Values estimated by a neural network for materials that may not exist.

[ML-r²SCAN] Fe₄Pd₃Pt₃Rh₆ [Pmmm]: interband part of Im ε(ω) at a photon energy of 2 eV = 32.4
[ML-r²SCAN] K3Sc6Sn3Ge4Pd2 [P4mm]: interband part of Im ε(ω) at a photon energy of 2 eV = 14.9
[ML-r²SCAN] AlNaPdPt₃ [P4/nmm]: interband part of Im ε(ω) at a photon energy of 2 eV = 18.7
[ML-r²SCAN] Ca3Ir4 [Immm]: interband part of Im ε(ω) at a photon energy of 2 eV = 13.6
[ML-r²SCAN] AuNiScZn [F4̄3m]: interband part of Im ε(ω) at a photon energy of 2 eV = 10.4
[ML-r²SCAN] Ca₃Sb₄Sn₄ [Immm]: interband part of Im ε(ω) at a photon energy of 2 eV = 22.8
[ML-r²SCAN] TaMo4 [I4/m]: interband part of Im ε(ω) at a photon energy of 2 eV = 27.8
[ML-r²SCAN] Ba₈Cu₈Pd₆Sc₃Sn [P3̄m1]: interband part of Im ε(ω) at a photon energy of 2 eV = 12.2
[ML-r²SCAN] GaMn₂Pd₆ [P6̄2m]: interband part of Im ε(ω) at a photon energy of 2 eV = 21.3
[ML-r²SCAN] Sc3Nb14AlC5 [Imm2]: interband part of Im ε(ω) at a photon energy of 2 eV = 21.1
[ML-r²SCAN] Y6TeSe2S3 [C2/m]: interband part of Im ε(ω) at a photon energy of 2 eV = 6.62
[ML-r²SCAN] AlCrFPt₃ [P2₁/m]: interband part of Im ε(ω) at a photon energy of 2 eV = 18.8
[ML-r²SCAN] PdRh₆V [Fmmm]: interband part of Im ε(ω) at a photon energy of 2 eV = 37.5
[ML-r²SCAN] Ca₄Cu₃₆LaSc₇ [I4/mmm]: interband part of Im ε(ω) at a photon energy of 2 eV = 11.8
[ML-r²SCAN] Al₂IrPd₂Pt₃Zn₁₃ [P4mm]: interband part of Im ε(ω) at a photon energy of 2 eV = 14.1
[ML-r2SCAN+rVV10] BaHfSb₂ [R3̄m]: interband part of Im ε(ω) at a photon energy of 2 eV = 9.1
[ML-r²SCAN] IrSTi [C2/m]: interband part of Im ε(ω) at a photon energy of 2 eV = 18.9
[ML-r²SCAN] As₃CuRh₂Sr₂ [Amm2]: interband part of Im ε(ω) at a photon energy of 2 eV = 12.8
[ML-r²SCAN] TbCu2Ge2 [I4/mmm]: interband part of Im ε(ω) at a photon energy of 2 eV = 15.8
[ML-r²SCAN] La₂Ni₆Pd [R3̄m]: interband part of Im ε(ω) at a photon energy of 2 eV = 23.5
[ML-r²SCAN] O₄S₈Sc₁₀Y₅ [P3̄]: interband part of Im ε(ω) at a photon energy of 2 eV = 10.1
[ML-r²SCAN] Mo₁₂PtSi₃ [Pmmm]: interband part of Im ε(ω) at a photon energy of 2 eV = 36.0
[ML-r²SCAN] Au₂Mg₂Y [Cmmm]: interband part of Im ε(ω) at a photon energy of 2 eV = 11.3
[ML-r²SCAN] Ba2SrAu [P-31m]: interband part of Im ε(ω) at a photon energy of 2 eV = 7.3
[ML-r2SCAN+rVV10] Pd₂Se₆Ta [C2/m]: interband part of Im ε(ω) at a photon energy of 2 eV = 15.8
[ML-r²SCAN] NSb₃Sc₈Te₄ [R3̄m]: interband part of Im ε(ω) at a photon energy of 2 eV = 8.8
[ML-r²SCAN] Au₆Fe₆Mn₂Sb₃Zn₆ [Amm2]: interband part of Im ε(ω) at a photon energy of 2 eV = 21.3
[ML-r²SCAN] Ga₂Ho₂TiZn [Pm3̄m]: interband part of Im ε(ω) at a photon energy of 2 eV = 22.0
[ML-r²SCAN] CaMg₃Pd₄ [R3̄m]: interband part of Im ε(ω) at a photon energy of 2 eV = 8.4
[ML-r²SCAN] AgSn₂Te₃ [Immm]: interband part of Im ε(ω) at a photon energy of 2 eV = 38.8
[ML-r²SCAN] NbP₂Pd [P2/m]: interband part of Im ε(ω) at a photon energy of 2 eV = 19.4
[ML-r²SCAN] SrNiPdGe2 [I-4m2]: interband part of Im ε(ω) at a photon energy of 2 eV = 8.9